# Neural-network predictions

NbCrFe2Ir2Pt [I4mm] / ML-DFT (r2SCAN) / bulk modulus B: 219 GPa